Approximate values from a learned model for known or invented materials.

ML-r²SCAN gives a TaMoN contact on 4H-SiC(0001) a γ<sub>int</sub> of 0.31 J m⁻². ML-r²SCAN predicts that a NiGe contact on CdS(0001) has a γ<sub>int</sub> of 1.08 J m⁻². ML-r²SCAN gives a TaNi<sub>3</sub> contact on CdZnTe<sub>2</sub>(110) a γ<sub>int</sub> of 1.24 J m⁻². ML-r²SCAN gives an Er<sub>5</sub>Si<sub>3</sub> contact on Si(001), with Mg segregated at the interface a γ<sub>int</sub> of 0.59 J m⁻². ML-r²SCAN gives a Cr contact on ZnO(10-10) a γ<sub>int</sub> of 1.54 J m⁻². ML-r²SCAN predicts that a VIr contact on GaAs(001) has a γ<sub>int</sub> of 1.23 J m⁻². ML-r²SCAN predicts that Ta2AlC on ZnS(110) has a γ<sub>int</sub> of 0.23 J m⁻². ML-r²SCAN gives a LaPt<sub>2</sub> contact on H-terminated diamond(110) a γ<sub>int</sub> of 0.18 J m⁻². ML-r²SCAN gives a Ni<sub>3</sub>Si contact on diamond(110) a γ<sub>int</sub> of 4.02 J m⁻². ML-r²SCAN predicts that a Ta<sub>2</sub>Co contact on GaAs(001) has a γ<sub>int</sub> of 0.86 J m⁻². ML-r²SCAN predicts that Mo2N on ZnSe(001) has a γ<sub>int</sub> of 1.18 J m⁻². ML-r²SCAN predicts that Ti2AlN on ZnTe(110) has a γ<sub>int</sub> of -0.12 J m⁻². ML-r²SCAN gives ScPd on AlP(001) a γ<sub>int</sub> of 0.23 J m⁻². ML-r²SCAN gives a TaV<sub>2</sub> contact on Si(110) a γ<sub>int</sub> of 0.01 J m⁻². ML-r²SCAN predicts that a MoAl<sub>5</sub> contact on c-BN(110) has a γ<sub>int</sub> of 3.29 J m⁻². ML-r²SCAN gives a FeB<sub>4</sub> contact on GaN(10-10) a γ<sub>int</sub> of 2.12 J m⁻².